Machine-learning estimates, not calculations

Q: What does ML-predicted r²SCAN+rVV10 give for the Fm-3m Pd(111)/P42/mnm MnF2(110) interface (remark: this method failed a lab check: work of separation)?
A: The W_sep is 0.75 J/m2.

Task: estimate the ML-predicted r²SCAN+rVV10 result for the P63/mmc Tb(0001)/Fm-3m RbBr(100) interface (remark: this method failed a lab check: work of separation).
Answer: W_sep 0.31 J/m2